Nb22.4La4.2Si3.6O69.7 glass
functional: ML-r2SCAN+rVV10
remark: a learned potential made the glass
formation energy: -2.99 eV/atom

orthorhombic K2PtS2(011) contacted by tetragonal InBi(001)
functional: ML-r2SCAN+rVV10 with HSE06 band edges
remark: this method failed a lab check
electron barrier: 1.78 eV

H3PO4 (phosphoric acid) [P21/c, #14]
functional: ML-r2SCAN+rVV10
mean electron effective mass: 0.54 electron masses

SnNi2O4(110) slab [Imma, #74], from the bulk band edges
functional: ML-r2SCAN meta-GGA
ionization potential: 5.45 eV

film of Hf3Sc on amorphous HfO2, with 4.5 interfacial O atoms per nm²
functional: ML-r2SCAN meta-GGA
remark: a learned potential made the glass
unrelaxed work of separation: 3.70 J/m²

orthorhombic ZnSb(010) contacted by orthorhombic PtSi(100)
functional: ML-r2SCAN+rVV10 with HSE06 band edges
remark: this method failed a lab check
electron barrier: 0.67 eV

AcK3B2O6 [P-3m1, #164]
functional: ML-HSE06 hybrid DFT
estimated band gap: 4.28 eV

Tl2Li2SrCO5 [C2/c, #15]
functional: ML-r2SCAN meta-GGA
bulk modulus: 37.1 GPa

Si–Mg–O–N glass (31.7 at.% Si, 4.7 at.% Mg, 54.7 at.% O and 8.9 at.% N)
functional: ML-HSE06 hybrid DFT
remark: a learned potential made the glass
estimated gap with tail states: 4.93 eV

I4/mmm TiAl3(101) on Cmcm Ta3N5(001)
functional: ML-r2SCAN+rVV10
remark: this method failed a lab check
work of separation: 2.90 J/m²

GaMg2CuS4 [I-42m, #121], hydrogen in an interstitial position
functional: ML-r2SCAN with HSE06 band edges
remark: further charges may be stable
transition level above valence band (0/-1): 1.91 eV

CuBe2YS4 [R-3m]
functional: ML-DFT (PBEsol)
remark: without LO-TO splitting
highest zone-center phonon frequency: 574 cm⁻¹

GdAs11O30Se6 [P1, #1]
functional: ML-r2SCAN meta-GGA
estimated band gap: 2.58 eV

chalcopyrite SnMgP2, substitutional aluminum on the magnesium site
functional: ML-r2SCAN with HSE06 band edges
remark: further charges may be stable
transition level above valence band (+1/0): 2.04 eV

MgCa3Te4 [P-43m, #215]
functional: ML-r2SCAN+rVV10
formation energy: -1.42 eV per atom

hexagonal CdSe(10-10)/β-BaB2O4(11-20) heterojunction
functional: ML-r2SCAN+rVV10 with HSE06 band edges
valence offset (film less substrate): 2.17 eV

Cs2Ga2O(AsO4)2 [P-1]
functional: ML-HSE06 hybrid DFT
electronic permittivity: 2.59

cubic Li2S(111) contacted by trigonal Ti6O(0001)
functional: ML-r2SCAN+rVV10 with HSE06 band edges
remark: this method failed a lab check
electron barrier: 0.50 eV

YSiIn2O5N [P-1, #2]
functional: ML-r2SCAN meta-GGA
bulk modulus: 138 GPa

1L PbI2 supported on ZrSiTe
functional: ML-r2SCAN+rVV10
unrelaxed work of separation: 0.19 J/m²

AlHSe [Pbca, #61]
functional: an ML model of a calculation of effective masses (r2SCAN on HSE06+D3's structure, without spin-orbit coupling)
mean hole mass: 1.68 mₑ

NaY2CuSe4 [Cmcm], (010) surface, from the bulk band edges
functional: ML-HSE06 hybrid DFT
ionization potential: 4.19 eV

K2ZrO6H6(001) slab [P21/c, #14], from the bulk band edges
functional: ML-r2SCAN meta-GGA
ionization potential: 5.81 eV

SiCOH glass (atomic ratio Si:C:O:H = 60:15:16:9, 1.994 g/cc)
functional: ML-r2SCAN+rVV10
remark: a learned potential made the glass
Young's modulus: 81 GPa